Estimates for ideal, clean interfaces

formula	method	remark	interfacial work of separation [J m-2]
Pm-3n Cr3Si(110) on Fm-3m RbCl(100)	ML-predicted r2SCAN+rVV10	this method failed a lab check: work of separation	0.6
NbIr3(110) (Pm-3m)/ThNi2(10-11) (P6/mmm) interface	ML-predicted r2SCAN+rVV10	-	4.9
Ga(010) on top of Nb2O5(110)	ML-predicted r2SCAN+rVV10	this method failed a lab check: a work of adhesion's change between two substrates	0.9
C2/m HgCdO2(100) on P21/m V2O5(001)	ML-predicted r2SCAN+rVV10	-	0.6
Zr(0001) (P63/mmc)/MnPt(001) (P4/mmm) interface	ML-predicted r2SCAN+rVV10	-	4.2
F-43m AlSb(111)B on R-3 MnTiO3(0001)	ML-predicted r2SCAN+rVV10	-	1.4
Pm-3m YPt3(100) on Im-3m Na(110)	ML-predicted r2SCAN+rVV10	-	2
Pd7Se4(110) (P21212)/PdSi(111) (Pnma) interface	ML-predicted r2SCAN+rVV10	-	2.7
P-6m2 TaN(10-10) on P63/mmc Cr2AlC(0001)	ML-predicted r2SCAN+rVV10	-	3.8
W(110) on top of BaSO4(100)	ML-predicted r2SCAN+rVV10	this method failed a lab check: a work of adhesion's change between two substrates	0.7
Ti2O(01-11) (P-3m1)/AlAs(100) (F-43m) interface	ML-predicted r2SCAN+rVV10	this method failed a lab check: work of separation	2.2
Na2Te(110) (Fm-3m)/YTaO4(001) (P2/c) interface	ML-predicted r2SCAN+rVV10	-	0.7
I4/mmm TiAl3(101) on P63/mmc LiNbO2(0001)	ML-predicted r2SCAN+rVV10	this method failed a lab check: work of separation	0.9
ZrTe2(0001) (P-3m1)/YSi2(11-20) (P6/mmm) interface	ML-predicted r2SCAN+rVV10	-	0.7
IrO2(100) (P42/mnm)/SrZrN2(10-14) (R-3m) interface	ML-predicted r2SCAN+rVV10	this method failed a lab check: work of separation	1.8
Ba2ZrO4(110) (I4/mmm)/ScVO4(110) (I41/amd) interface	ML-predicted r2SCAN+rVV10	-	1.1